ML estimates (not calculations):

A pair of N_O and O_N antisite defects in Zn4As6ON12 (I-43m, no. 217) (charge: 0) was studied in ML-r2SCAN meta-GGA, where its energy to exchange two nearby atoms equals 0.95 eV.
A pair of Ga_Zn and Zn_Ga antisite defects in Zn2Ga (Pnma, no. 62) (charge: 0) was studied in ML-r2SCAN meta-GGA, where its energy to exchange two nearby atoms equals 0.11 eV.
Within ML-r2SCAN meta-GGA, a pair of Ca_Y and Y_Ca antisite defects in CaYMg30O32 (P4/mmm, no. 123) (charge: 0) is found to have an energy to exchange two nearby atoms of -0.60 eV.
Te and Se on each other's sites in TeSe (P42/mmc) (charge: 0) was studied in ML-r2SCAN meta-GGA, where its energy to exchange two nearby atoms equals 0.23 eV.
The V–Cr exchange defect in VMo2Cr6 (P3m1, no. 156) (charge: 0) was studied in ML-r2SCAN meta-GGA, where its energy to exchange two nearby atoms equals -0.30 eV.
Within ML-r2SCAN+U, a pair of Ca_Co and Co_Ca antisite defects in Ca2CoB6O12 (R-3, no. 148) (charge: 0) is found to have an energy to exchange two nearby atoms of 1.09 eV.
Within ML-r2SCAN+U, Al and Mn on each other's sites in Ca2MnAlGe5 (Ima2) (charge: 0) is found to have an energy to exchange two nearby atoms of 0.37 eV.
Within ML-r2SCAN meta-GGA, Ga and Ni on each other's sites in InNiGa (P-62m) (charge: 0) is found to have an energy to exchange two nearby atoms of 1.10 eV.
A pair of Sb_S and S_Sb antisite defects in antimony trisulfide (Sb2S3) (P2_1/c, no. 14) (charge: 0) was studied in ML-r2SCAN+rVV10, where its energy to exchange two nearby atoms equals 2.18 eV.
Pb and Ni on each other's sites in PbNiF6 (R-3) (charge: 0) was studied in ML-r2SCAN meta-GGA, where its energy to exchange two nearby atoms equals 1.96 eV.
Within ML-r2SCAN meta-GGA, a pair of Be_Ti and Ti_Be antisite defects in BeTiAs2 (I-42d, no. 122) (charge: 0) is found to have an energy to exchange two nearby atoms of 0.94 eV.
Cu and Al on each other's sites in MgCuAl3 (Pnma) (charge: 0) was studied in ML-r2SCAN meta-GGA, where its energy to exchange two nearby atoms equals 0.62 eV.
Within ML-r2SCAN meta-GGA, a pair of Ta_Zr and Zr_Ta antisite defects in ZrTa8Nb2 (C2/m, no. 12) (charge: 0) is found to have an energy to exchange two nearby atoms of -0.15 eV.
A pair of Dy_Mo and Mo_Dy antisite defects in Dy2Mo3O12 (Pba2, no. 32) (charge: 0) was studied in ML-r2SCAN meta-GGA, where its energy to exchange two nearby atoms equals 5.36 eV.
Li and Te on each other's sites in Li4Cu3Ni3Te2O16 (Cm) (charge: 0) was studied in ML-r2SCAN meta-GGA, where its energy to exchange two nearby atoms equals 2.16 eV.
Within ML-r2SCAN+rVV10, a pair of Na_K and K_Na antisite defects in Cs4K3NaCl8 (R-3m, no. 166) (charge: 0) is found to have an energy to exchange two nearby atoms of -0.16 eV.
A pair of Ge_Cu and Cu_Ge antisite defects in CaCu2Ge2 (I4/mmm, no. 139) (charge: 0) was studied in ML-r2SCAN meta-GGA, where its energy to exchange two nearby atoms equals 1.13 eV.
Within ML-r2SCAN meta-GGA, a pair of H_C and C_H antisite defects in C13H11N3O5 (P2_1, no. 4) (charge: 0) is found to have an energy to exchange two nearby atoms of 0.71 eV.
Within ML-r2SCAN meta-GGA, a pair of S_Se and Se_S antisite defects in Y2Se2S (C2/m, no. 12) (charge: 0) is found to have an energy to exchange two nearby atoms of 0.05 eV.
A pair of Se_Ge and Ge_Se antisite defects in Y5GeSe4 (Immm, no. 71) (charge: 0) was studied in ML-r2SCAN+rVV10, where its energy to exchange two nearby atoms equals 0.39 eV.
A pair of La_Mg and Mg_La antisite defects in LaMgON (Pmc2_1, no. 26) (charge: 0) was studied in ML-r2SCAN meta-GGA, where its energy to exchange two nearby atoms equals 1.48 eV.
Within ML-r2SCAN+rVV10, Ge and Te on each other's sites in Sc18Sn2GeTe6 (P-1) (charge: 0) is found to have an energy to exchange two nearby atoms of 0.36 eV.
Within ML-r2SCAN meta-GGA, a pair of Ag_O and O_Ag antisite defects in Nb3AgGeO10 (R-3, no. 148) (charge: 0) is found to have an energy to exchange two nearby atoms of 4.49 eV.
Within ML-r2SCAN+rVV10, a pair of Al_Sb and Sb_Al antisite defects in Al3Ga2Sb3P2 (P4/n, no. 85) (charge: 0) is found to have an energy to exchange two nearby atoms of 2.18 eV.